Surrogate-model predictions

Task: estimate the ML-estimated r2SCAN+rVV10 result for tetragonal Nb5Se4 (100) deposited on hexagonal Ti (10-11).
Answer: work of separation (WoS) 2.14 J/m^2

Task: estimate the ML-estimated r2SCAN+rVV10 result for Ca(001) on VC(110) (rock salt structure) (remark: this method has passed no lab check, and failed one on pairs that react).
Answer: interfacial cleavage energy 2.94 J/m^2

Q: What does ML-estimated r2SCAN+rVV10 give for hexagonal NdGa2 (10-12) deposited on cubic TiN (100)?
A: The work of separation (WoS) is 1.55 J/m^2.

Task: estimate the ML-estimated r2SCAN+rVV10 result for rhombohedral Mo3Te4 (10-11) deposited on hexagonal Zn (10-10).
Answer: work of separation (WoS) 0.82 J/m^2

Q: What does ML-estimated r2SCAN+rVV10 give for monoclinic Ir4Si5 (001) deposited on rhombohedral B6As (0001) (remark: this method failed a lab check: work of separation)?
A: The work of separation (WoS) is 3.36 J/m^2.

Q: What does ML-estimated r2SCAN+rVV10 give for W (111) [Im-3m] deposited on cubic FeCo (110)?
A: The work of separation (WoS) is 4.64 J/m^2.

Q: What does ML-estimated r2SCAN+rVV10 give for cubic SrHg (100) deposited on cubic Pb (111)?
A: The work of separation (WoS) is 1.28 J/m^2.

Q: What does ML-estimated r2SCAN+rVV10 give for hexagonal WN (10-10) deposited on cubic Ge (110) (remark: this method failed a lab check: work of separation)?
A: The work of separation (WoS) is 1.08 J/m^2.

Task: estimate the ML-estimated r2SCAN+rVV10 result for tetragonal MoSi2 (001) deposited on cubic ZrMo2 (111).
Answer: work of separation (WoS) 4.78 J/m^2

Task: estimate the ML-estimated r2SCAN+rVV10 result for orthorhombic Mo2C (111) deposited on orthorhombic Cu2GeTe3 (010).
Answer: work of separation (WoS) 2.22 J/m^2

Task: estimate the ML-estimated r2SCAN+rVV10 result for cubic YH2 (111) deposited on trigonal Ba5Nb4O15 (0001) (remark: this method failed a lab check: work of separation).
Answer: work of separation (WoS) 0.73 J/m^2

Task: estimate the ML-estimated r2SCAN+rVV10 result for monoclinic LaTaO4 (100) deposited on orthorhombic Bi2Al4O9 (010).
Answer: work of separation (WoS) 0.83 J/m^2